Predictions of a model fitted to DFT for real and hypothetical materials (not simulated directly)

Compound  Theory  Remark  Ideal work of separation (W_sep) [J/m2]
Pnma Co2Si(101) on R-3 BaSnF6(11-20)  ML-r2SCAN+rVV10  this method failed a lab check  0.6
spinel ZnCr2O4(110) grown on orthorhombic ZnAs(010)  ML-r2SCAN+rVV10  this method failed a lab check  1.3
monoclinic SrBi2O4(100) grown on cubic ScNiSb(110)  ML-r2SCAN+rVV10  this method failed a lab check  0.9
I41/amd YSi2(103) on P-3m1 MgAl2C2(0001)  ML-r2SCAN+rVV10  this method failed a lab check  1.0
Pm-3m MgAg(100) on Pm-3m Mg3NF3(100)  ML-r2SCAN+rVV10  this method failed a lab check  0.9
Fm-3m Au(100) on P63/mmc MnBi(10-11)  ML-r2SCAN+rVV10  this method failed a lab check  2.1
Fm-3m ZrN(100) on P4/nmm SrTiN2(001)  ML-r2SCAN+rVV10  this method failed a lab check  1.0
hexagonal PtSb(10-10) grown on tetragonal BaTiO3(110)  ML-r2SCAN+rVV10  this method failed a lab check  0.6
I4/mmm TiAl3(101) on Fm-3m CdF2(110)  ML-r2SCAN+rVV10  this method failed a lab check  2.2
Fe2P-type Pd2Si(0001) grown on rhombohedral RbLaSe2(10-14), coincidence cell 2  ML-r2SCAN+rVV10  this method failed a lab check  1.0
face-centered cubic Al(111) grown on orthorhombic YGe(010), coincidence cell 3  ML-r2SCAN+rVV10  this method failed a lab check  1.8
tetragonal In2S3(001) grown on cubic CdTe(110)  ML-r2SCAN+rVV10  this method failed a lab check  0.3
hexagonal Cr2AlC(0001) grown on M-LiTa3O8(110)  ML-r2SCAN+rVV10  this method failed a lab check  2.0
cubic LiCl(100) grown on monoclinic GaTe(20-1)  ML-r2SCAN+rVV10  this method failed a lab check  0.2
cubic TaN(100) grown on hexagonal V2AlC(0001)  ML-r2SCAN+rVV10  this method failed a lab check  3.9
tetragonal MoSi2(001) grown on cubic BaSnO3(110)  ML-r2SCAN+rVV10  this method failed a lab check  2.3